Rough figures, taken from calculations and perturbed at random.

The impurity energy difference (In₀.₅Ga₀.₅As bulk minus InP bulk) for oxygen substituted for arsenic or phosphorus at the interface between In₀.₅Ga₀.₅As and the InP(001) substrate (1.43×10¹⁴ per cm²), according to approximate r²SCAN, is about 0.18 eV.
Property: E(impurity in Si₀.₅Ge₀.₅) − E(impurity in Si); system: Al replacing Ge or Si at the interface between Si₀.₅Ge₀.₅ and the Si(001) substrate (1.69×10¹⁴ per cm²) (remark: the alloy is an ordered stand-in); approximate r²SCAN value: about -0.17 eV.
The approximate HSE value of the E(impurity in Si₀.₅Ge₀.₅) − E(impurity in Si) for Mg in place of Ge or Si at the interface of Si0.5Ge0.5 on Si(111) (1.95×10¹⁴ per cm²) (remark: the alloy is an ordered stand-in) is about -0.66 eV.
The impurity energy difference (AlN bulk minus GaN bulk) obtained with approximate r²SCAN for C incorporated on the N sublattice at the AlN-on-GaN(0001) interface (2.85×10¹⁴ per cm²) is 1.15 eV.
Within approximate r²SCAN, the dopant energy in bulk Ge relative to bulk Si₀.₂₅Ge₀.₇₅ for substitutional Sb on Ge or Si sites at the Ge/Si₀.₂₅Ge₀.₇₅(001) interface (1.59×10¹⁴ per cm²) (remark: the alloy is an ordered stand-in) comes to about -0.01 eV.
With the approximate HSE functional, the impurity energy difference (In₀.₅Al₀.₅P bulk minus In₀.₅Ga₀.₅P bulk) for S incorporated on the P sublattice at the In₀.₅Al₀.₅P-on-In₀.₅Ga₀.₅P(001) interface (1.55×10¹⁴ per cm²) works out to about -0.12 eV.
[approximate r²SCAN] The transfer energy from bulk Si to bulk Ge for Al_Ge or Al_Si at the Ge/Si(110) interface (1.59×10¹⁴ per cm²) is about -0.59 eV.
Our approximate r²SCAN estimate of the impurity energy difference (In₀.₂₅Ga₀.₇₅N bulk minus GaN bulk) for Be in place of Ga or In at the interface of In0.25Ga0.75N on GaN(0001) (2.85×10¹⁴ per cm²) is -0.4 eV.
Approximate r²SCAN predicts the impurity energy difference (AlN bulk minus GaN bulk) for Se incorporated on the N sublattice at the AlN-on-GaN(0001) interface (2.85×10¹⁴ per cm²) to be about 0.89 eV.
According to approximate r²SCAN, the impurity energy difference (In₀.₅Ga₀.₅P bulk minus GaAs bulk) for the copper interstitial at the interface between In₀.₅Ga₀.₅P and the GaAs(001) substrate (1.56×10¹⁴ per cm²) equals about -0.20 eV.
The entry for Bi in place of Ge or Si at the interface of Si0.5Ge0.5 on Ge(001) (1.55×10¹⁴ per cm²) (remark: the alloy is an ordered stand-in) records the approximate HSE E(impurity in Si₀.₅Ge₀.₅) − E(impurity in Ge) as about -0.25 eV.
In the approximate HSE description of the copper interstitial at the interface between AlN and the GaN(0001) substrate (2.85×10¹⁴ per cm²), the impurity energy difference (AlN bulk minus GaN bulk) is 0.73 eV.
Question: For As in place of Ge or Si at the interface of Si0.5Ge0.5 on Si(110) (1.19×10¹⁴ per cm²) (remark: the alloy is an ordered stand-in), what is the E(impurity in Si₀.₅Ge₀.₅) − E(impurity in Si) in approximate HSE? Answer: 0.0 eV.
Density functional theory with approximate HSE puts the E(impurity in Si₀.₅Ge₀.₅) − E(impurity in Si) for interfacial F_i in Si₀.₅Ge₀.₅/Si(110) (1.19×10¹⁴ per cm²) (remark: the alloy is an ordered stand-in) at about -0.02 eV.
Result for H as an interstitial at the interface of Al0.5Ga0.5As on GaAs(001) (1.56×10¹⁴ per cm²), approximate r²SCAN level, impurity energy difference (Al₀.₅Ga₀.₅As bulk minus GaAs bulk): about -0.1 eV.
With exchange and correlation described by approximate HSE, the E(impurity in Si₀.₅Ge₀.₅) − E(impurity in Si) for interfacial Cl_i in Si₀.₅Ge₀.₅/Si(111) (1.95×10¹⁴ per cm²) (remark: the alloy is an ordered stand-in) is about -0.39 eV.
